Q: What does ML-DFT (r2SCAN) give for Fr5AmO6 [C2/m, monoclinic]?
A: The effective mass of a hole (m*h) is 4 m₀.

Task: estimate the ML-r2SCAN+rVV10 result for LiMg2InS4 [P1, triclinic].
Answer: Tr(κL)/3 of the isotopically pure material at 300 K (BTE, r2SCAN functional) 9 W/(m·K)

Q: What does ML-hybrid DFT (HSE06) give for the (001) surface of Y2OS2 [P4/nmm] (from the bulk band edges)?
A: The VBM depth below vacuum is 6.5 eV.

Q: What does ML-r2SCAN+rVV10 with HSE06 band edges give for monolayer arsenene on Cd(10-10) (remark: this method failed a lab check)?
A: The n-type Schottky barrier is 0.6 eV.